The following values are all machine-learning estimates of the named functional's results, rather than calculations or measurements. Some random noise has been added.

For reference, the ML-r2SCAN interface segregation energy (referenced to the dopant inside the semiconductor, negative if the best interface site attracts it) for the ScGa2/Si(100) heterointerface hosting Li at an interstitial site (remark: an idealized interface) is about -0.8 eV.
Within the ML-HSE06 approximation, the binding energy (positive if they attract) (between neutral defects) for a vacancy of Sr next to Au on Ti's site in tetragonal SrTiO3 (I4/mcm) takes the value -0.05 eV.
For the complex binding energy for neutral pair from neutral constituents (positive means attraction) of the W$_{Ge}$–Au$_{i}$ center in zinc blende Si$_{0.5}$Ge$_{0.5}$ (F-43m, an ordered alloy), ML-HSE06 yields 0.96 eV.
If you need the E_b (neutral pair from neutral constituents, positive = bound) for Ru at an interstitial site paired with Mn at an interstitial site in bixbyite indium(III) oxide, ML-HSE06 gives 0.8 eV.
Within the ML-HSE06 approximation, the binding energy of the complex for neutral defects (positive means attraction) for a pair made of Sb at the Hf position and a Mn interstitial in zircon-type hafnium(IV) silicate takes the value about 1.3 eV.
In this work, the relaxed work of adhesion for an overlayer of TiN(001) on Mo-terminated A15-structured Mo3Si(110) with an amount of P equivalent to 0.46 ML at the buried interface (remark: not checked against measurements) at the ML-r2SCAN level is 0.4 J/m2.
With exchange and correlation described by ML-HSE06, the binding energy (neutral defects, positive = bound) for P on O's site next to interstitial O in β-Ga2O3 (C2/m) is about 2.39 eV.
We consider the complex formed by B replacing Ge and H replacing O in rutile GeO2, for which the ML-HSE06 pair binding energy (positive = bound) for neutral defects is 1.8 eV.
Our ML-HSE06 estimate of the E$_{bind}$ (neutral defects, positive = bound) for a Pd interstitial neighboring a F atom occupying an O lattice site in θ-Al$_2$O$_3$ (No. 12) is 0.5 eV.
Turning to the H-H pair ($\mathrm{H_{i}}$–$\mathrm{H_{i}}$) in fluorite CaF$_2$, the ML-HSE06 association energy for neutral defects (positive if bound) amounts to about 1.3 eV.
For a system consisting of Mo_Si–In_Si in diamond cubic Si, the ML-HSE06 complex binding energy for neutral pair from neutral constituents (energy released on pairing) is -0.25 eV.
System: a defect pair in monolayer MoS2 with P at a site normally held by S next to the V_Mo defect; functional: ML-HSE06; complex binding energy (sum of the two neutral formation energies minus that of the neutral pair): 1.8 eV.
Within the ML-HSE06 approximation, the trapping energy (energy released when the neutral cluster binds one more neutral interstitial) for the complex formed when the S interstitial joins the vacancy-centred N4V cluster in diamond cubic Si (#227) takes the value 1.4 eV.
In the ML-r2SCAN description of the Be_Si substitutional defect at the interface that Si(100) forms with amorphous Sc0.8Y0.2O1.5 (remark: an idealized interface; a learned potential made the glass), the best-site segregation energy is -1.0 eV.
The ML-r2SCAN number for the interface segregation energy (referenced to the dopant inside the semiconductor, negative if the best interface site attracts it) of interstitial Pt located at the Ge(100)/YGa6 boundary (remark: an idealized interface) is about -2.2 eV.
